Calculated results with some random noise added

| Compound | Case | Theory | Binding energy (positive if they attract) (Y_Hf(-1) + v_O(+2) → Y_Hf–v_O(+1)) [eV] |
|---|---|---|---|
| monoclinic HfO2 | complex of Y at a site normally held by Hf and an empty O lattice site at nearest-neighbour separation | approximate HSE06 | 0.52 |